Compound  Symmetry  Case  Method  Remark  Result
SrSnO3/KSb0.75Nb0.25O3 interface on a (001) K0.5Na0.5NbO3 substrate  -  -  an ML model of a dielectric-dependent hybrid + SOC  this method failed a lab check  electron barrier from SrSnO3 into KNb0.25Sb0.75O3 -1.27 eV
melt-quenched amorphous yttrium aluminum oxynitride (Al/(Y+Al) = 0.33, N/(N+O) = 0.1)  -  -  an ML model of a learned potential  -  dens. 4.48 g/cm³
AgC3ON3  Pbca  -  ML-r2SCAN+rVV10  -  G-modulus 7.4 GPa
Ca(111) on an IrO2(100) substrate  -  -  ML-r2SCAN+rVV10  this method failed a lab check  W_sep 4.60 J/m²
SrYScTe4  P2/m  at 300 K  ML-r2SCAN+rVV10  -  isotope-pure lattice thermal conductivity (LTC) 3.20 W m-1 K-1
Al0.4375Ga0.5625As/Cd0.125Zn0.875S on GaAs(110)  -  -  ML-HSE06 + SOC  this method failed a lab check  hole barrier from Al0.4375Ga0.5625As into Cd0.125Zn0.875S 1.26 eV
AlN(10-10)/Ti3Pt5 interface  -  -  ML-r2SCAN with HSE06 band edges  this method failed a lab check  n-type Schottky barrier 2.78 eV
Al(111) on ZrO2(100) (polar orthorhombic hafnia structure)  -  -  ML-r2SCAN+rVV10 with HSE06 band edges  -  n-type Schottky barrier 1.12 eV
ullmannite-type BiIrSe  -  N atom occupying a Se lattice site  ML-r2SCAN with HSE06 band edges  further charges may be stable  (0/-1) acceptor level above the valence band 0.70 eV
Nd2Re3N6  C2/c  (010) facet  ML-r2SCAN  -  vacuum work function 3.08 eV
Rh(111) contact to 1L WS2  -  -  ML-r2SCAN+rVV10  -  unrelaxed work of separation W_sep 1.45 J/m²
SiO2/HfO2 (amorphous, oxide dipole layer with Ce/In = 50/50)  -  -  ML-r2SCAN  a learned potential made the glass; this method failed a lab check; the HfO2 is largely crystalline  gate threshold voltage shift -0.341 V
amorphous La51Zr33B16 oxynitride with 5% N  -  -  ML-r2SCAN with HSE06's shift  a learned potential made the glass; this method failed a lab check  estimated optical band gap (Tauc) 4.46 eV
C13H9ClFNO  Cc  (111) facet  ML-r2SCAN+rVV10  -  valence band maximum below the vacuum level 5.61 eV
PbSe2S2O4  Pbca  -  ML-r2SCAN+rVV10  -  G-modulus 14.0 GPa
Ca4Si4PN7  P3  neutral Ca vacancy, Ca-rich  ML-r2SCAN  -  formation enthalpy 4.75 eV
CsNaGa2H8  R-3  Zn atom occupying a Ga lattice site  ML-HSE06  further charges may be stable  (0/-1) acceptor level above the valence band 2.83 eV
Ti2Os3Ge  P-3m1  at 300 K  ML-r2SCAN+rVV10  -  isotope-pure lattice thermal conductivity (LTC) 27.9 W m-1 K-1
Cu3Au(111) on a corundum-structured In2O3(01−12) substrate  -  -  ML-r2SCAN+rVV10 with HSE06 band edges  -  n-type Schottky barrier 0.06 eV
NdZrCu2Rh5  F-43m  -  ML-r2SCAN  -  plasma frequency 3.65 eV
melt-quenched amorphous Sb0.17Te0.69Se0.14  -  -  ML-r2SCAN+rVV10  a learned potential made the glass  dens. 5.71 g/cm³
melt-quenched amorphous Si0.73Mg0.18Ta0.09O1.86  -  -  ML-HSE06  a learned potential made the glass  estimated band gap including tail states 5.22 eV
GaN/AlSb on AlN(10−10)  -  -  ML-HSE06 + SOC  this method failed a lab check  hole barrier from GaN into AlSb -1.60 eV
ScCu3Sb3  C2  -  ML-r2SCAN+rVV10  -  bulk elastic modulus 79 GPa
Pt3CTe  R-3  -  ML-r2SCAN+rVV10, quasi-harmonic to first order  -  average linear CTE at room temperature (r2SCAN) 8.3 ×10⁻⁶ K⁻¹
SrY2O4  Cmmm  -  ML-HSE06  -  estimated energy gap 4.85 eV
amorphous Sb44Ge16Si8S32  -  -  ML-r2SCAN+rVV10  a learned potential made the glass  E 28.8 GPa
amorphous Ge25Al11As5Ga59  -  -  ML-r2SCAN  a learned potential made the glass  static dielectric constant 20.1
K8Pb3HgCl16  C2/m  -  ML-r2SCAN+rVV10  -  ΔEf -1.86 eV per atom
AlGaN2(000-1)/LaPd5 interface  -  -  ML-r2SCAN  -  interface energy 1.33 J/m²
Ca2Cu3Sn6  P-62m  -  ML-r2SCAN-L  -  estimated energy gap 0.00 eV
ScTi6O12  C2/m  (40-1) facet  ML-r2SCAN  -  vacuum work function 3.73 eV